Surrogate-model predictions

- film of Mo(100) on LaPd₃(100): ML-r2SCAN+rVV10 W_sep 4.2 J/m^2